Estimated by a model fitted to DFT

P3̄m1 Co₂AlSi₂(112̄0) with a Pm3̄m ZrRu(100) overlayer by ML-predicted r²SCAN+rVV10 → ideal work of separation (W_sep) 4.19 J/m2
P-6m2 WC(11-20) on R-3m Ca2AsI(0001) by ML-predicted r²SCAN+rVV10 (remark: this method failed a lab check: work of separation) → ideal work of separation (W_sep) 0.43 J/m2
Pnma Ca₂Si(100) with a Fm3̄m NaBr(100) overlayer by ML-predicted r²SCAN+rVV10 → ideal work of separation (W_sep) 0.39 J/m2
P6₃/mmc NiAs(101̄0) with an Immm Nb₃B₄(101) overlayer by ML-predicted r²SCAN+rVV10 → ideal work of separation (W_sep) 2.82 J/m2
Pnma BaH₂(001) with a Cmc2₁ MoP₂(010) overlayer by ML-predicted r²SCAN+rVV10 (remark: this method failed a lab check: work of separation) → ideal work of separation (W_sep) 0.65 J/m2
Pm-3m ScAl3(110) on Pnma SrRuO3(100) by ML-predicted r²SCAN+rVV10 → ideal work of separation (W_sep) 3.49 J/m2
Pt(001) bonded to MgTiO₃(0001) (ilmenite type) by ML-predicted r²SCAN+rVV10 (remark: this method failed a lab check: a work of adhesion's change between two substrates) → separation work 1.05 J/m2
P4/nmm CuMnAs(001) with a P6̄2m TaN(101̄1) overlayer by ML-predicted r²SCAN+rVV10 → ideal work of separation (W_sep) 2.7 J/m2
I4/mcm Cr₅B₃(101) with a R3̄m SrSn₂As₂(0001) overlayer by ML-predicted r²SCAN+rVV10 → ideal work of separation (W_sep) 1.67 J/m2
C2/c VS₄(111̄) with a Fm3̄m Rh(111) overlayer by ML-predicted r²SCAN+rVV10 (remark: this method failed a lab check: work of separation) → ideal work of separation (W_sep) 1.99 J/m2
Imma Ca3GeO(110) on P-3m1 AgScSe2(0001) by ML-predicted r²SCAN+rVV10 → ideal work of separation (W_sep) 2.05 J/m2
P4/nmm CaHBr(001) with a Pnma Ni₂Si(001) overlayer by ML-predicted r²SCAN+rVV10 (remark: this method failed a lab check: work of separation) → ideal work of separation (W_sep) 0.41 J/m2
Pm3̄m LaPd₃(110) with a P2₁/m Nb₂Se₃(101̄) overlayer by ML-predicted r²SCAN+rVV10 → ideal work of separation (W_sep) 1.46 J/m2
Pm3̄m AuZn(111) with an I4₁/amd Sn(110) overlayer by ML-predicted r²SCAN+rVV10 → ideal work of separation (W_sep) 1.62 J/m2
Cmcm TlI(001) with a Fm3̄m Ag(111) overlayer by ML-predicted r²SCAN+rVV10 (remark: this method failed a lab check: work of separation) → ideal work of separation (W_sep) 0.67 J/m2
Fm3̄m GeTe(110) with a F4̄3m ZnTe(110) overlayer by ML-predicted r²SCAN+rVV10 → ideal work of separation (W_sep) 0.64 J/m2
K(110) bonded to LaInO₃(001) (orthorhombic perovskite type) by ML-predicted r²SCAN+rVV10 (remark: this method failed a lab check: a work of adhesion's change between two substrates) → separation work 1.04 J/m2
P-6m2 ZrTe(10-10) on Pmmn Cu3Ge(100) by ML-predicted r²SCAN+rVV10 → ideal work of separation (W_sep) 0.76 J/m2
Fm3̄m ZrB₁₂(100) with a P6₃/mmc Hf(101̄0) overlayer by ML-predicted r²SCAN+rVV10 → ideal work of separation (W_sep) 5.39 J/m2
Fe(110) bonded to WC-ended W₂C(110) (ζ-Fe2N type) by ML-predicted r²SCAN+rVV10 (remark: this method has passed no lab check, and failed one on pairs that react) → separation work 4.43 J/m2
Im-3m Fe(110) on Cmcm ZrTe5(010) by ML-predicted r²SCAN+rVV10 → ideal work of separation (W_sep) 1.37 J/m2
P2₁3 RhSi(110) with a P4/mmm MnIr(101) overlayer by ML-predicted r²SCAN+rVV10 → ideal work of separation (W_sep) 3.57 J/m2
P4̄m2 AlInAs₂(100) [zincblende (110)] with a Pm3̄m YB₆(110) overlayer by ML-predicted r²SCAN+rVV10 (remark: this method failed a lab check: work of separation) → ideal work of separation (W_sep) 1.69 J/m2
Im3̄m Ta(111) with a Fm3̄m Ac(111) overlayer by ML-predicted r²SCAN+rVV10 → ideal work of separation (W_sep) 2.78 J/m2